Surrogate-model predictions

cubic BN, extra, interstitial Li atom beside substitutional N on the B sublattice
functional: ML-predicted HSE06
binding energy, neutral complex from neutral partners: 3.29 eV

hafnon (HfSiO4), P on the Si sublattice as a nearest neighbour of the Se-on-O substitution
functional: ML-predicted HSE06
complex binding energy with E_F at mid-gap: 0.46 eV